* Ca0.5Pb0.5Zr0.75Ti0.25O3/BiIn0.25Lu0.75O3 on KTa0.25Nb0.75O3(001): an ML model of a dielectric-dependent hybrid + SOC (remark: this method failed a lab check) electron barrier from Ca0.5Pb0.5Zr0.75Ti0.25O3 into BiIn0.25Lu0.75O3 0.22 eV
* Ba2Sc2O5 (space group Cmce), (001) surface: ML-r²SCAN valence band maximum below the vacuum level 4.47 eV
* interface of β-(Al0.75Ga0.25)2O3 with β-(In0.125Ga0.875)2O3, pseudomorphic on β-Al0.75In0.25GaO3(010): an ML model of a dielectric-dependent hybrid + SOC (remark: this method failed a lab check) hole barrier from β-Al1.5Ga0.5O3 into β-In0.25Ga1.75O3 -0.11 eV
* La3Al5NbO14 (space group C2): ML-r²SCAN (remark: without LO-TO splitting) highest Γ-point phonon frequency 855 cm-1
* Sc4Nb5 (space group P-6m2): ML-r²SCAN shear modulus G 30.0 GPa
* ZrNb3N3 (space group Pm-3m), (100) facet: ML-r²SCAN electron work function 2.93 eV
* glassy Se0.66Sn0.16Sb0.15As0.03: ML-r2SCAN+rVV10 (remark: a learned potential made the glass) per-atom formation energy -0.20 eV atom⁻¹
* trigonal CaMg2Bi2 (10-11) with a cubic CaTe (100) overlayer: ML-r2SCAN+rVV10 with HSE06 band edges hole barrier from CaTe into CaMg2Bi2 -1.59 eV
* P-3m1 Ba3MgNb2O9(0001) on Fd-3m Si(111), fit 2: ML-r2SCAN+rVV10 with HSE06 band edges hole barrier from Ba3MgNb2O9 into Si -1.32 eV
* glassy Ti0.5Si0.38Ta0.12O2.06: ML-r2SCAN+rVV10 (remark: a learned potential made the glass) per-atom formation energy -3.11 eV atom⁻¹
* TiSnO4 (space group Cm), interstitial Li, in the growth that favours it most: ML-r2SCAN with HSE06 band edges (remark: further charges may be stable) ΔHf (EF = E_VBM + Eg/2) -0.42 eV
* Ag (space group I4/mmm), Cu at infinite dilution: ML-r²SCAN impurity solution energy relative to its pure element 0.41 eV
* Mn3W5 (space group Im-3m), (110) facet: ML-RPBE adsorption energy of CO calculated with the RPBE functional -1.90 eV
* YCl2·2H2O (space group P2_1/c): ML-HSE06 predicted energy gap 6.33 eV
* Tm5Mg2S8 (space group P63/mmc): ML-r²SCAN room-temperature resistivity 64 μΩ-cm
* h-BN monolayer in contact with NbC (100): ML-r2SCAN+rVV10 ideal work of separation (unrelaxed) 0.41 J m-2
* EuGa3N4 (space group Cm), Mg replacing Ga: ML-r2SCAN with HSE06 band edges (remark: further charges may be stable) acceptor ionization energy (0/-) 0.39 eV
* glassy Zn0.55Ge0.27Zr0.18O1.45: ML-r2SCAN+rVV10 (remark: a learned potential made the glass) per-atom formation energy -2.08 eV atom⁻¹
* PdSb2F12 (space group Pbam): ML-HSE06 ε∞ 2.19
* cubic Li3Sb (110) with a tetragonal LuVO4 (110) overlayer: ML-r2SCAN+rVV10 with HSE06 band edges hole barrier from LuVO4 into Li3Sb -4.20 eV
* Li5AlO4 (space group Pbca), Mg replacing Al, at the allowed chemical potentials that minimize its formation energy: ML-r2SCAN with HSE06 band edges (remark: further charges may be stable) ΔHf (EF = E_VBM + Eg/2) 0.23 eV
* Li2MgUS4 (space group P2/m): ML-r²SCAN effective hole mass 2.50 m_e
* Sr2PbS3 (space group Immm): ML-r2SCAN+rVV10 electron band mass 0.30 m_e
* Bi2O3 (space group Pccn), Fe replacing Bi: ML-HSE06 (remark: further charges may be stable) acceptor ionization energy (0/-) 2.02 eV
* amorphous Hf57Se43: ML-r2SCAN+rVV10 (remark: a learned potential made the glass) mass density (ρ) 10.82 g/cc
* In0.3125Al0.6875Sb/In0.625Al0.375As0.8125Sb0.1875 on InP(001): ML-HSE06 + SOC (remark: this method failed a lab check) electron barrier from In0.3125Al0.6875Sb into In0.625Al0.375As0.8125Sb0.1875 -0.50 eV
* CaScZn (space group I4mm): ML-r²SCAN predicted energy gap 0.00 eV
* NaVTiO6 (space group P-31c): ML-r²SCAN effective hole mass 3.7 m_e
* Sc21Mo7PdRu28Au3 (space group Cmm2), neutral Ru vacancy, Ru-rich: ML-r²SCAN E_f 0.85 eV
* RbTi6MnN8 (space group Ama2), (010) facet: ML-r²SCAN surface energy per unit area 0.53 J m-2
* K2ScF5 (space group Pnma): ML-r²SCAN effective hole mass 24.2 m_e
* glassy P0.56N0.44: ML-r²SCAN (remark: a learned potential made the glass) mass density (ρ) 3.02 g/cc